Surrogate-model predictions

* AlAs, tin hopping between interstitial positions, 1+ charge state: estimated r2SCAN migration barrier 1.28 eV
* GaP, diffusion of gallium-site tantalum via gallium vacancies, 1- charge state: ML-r2SCAN migration barrier 2.18 eV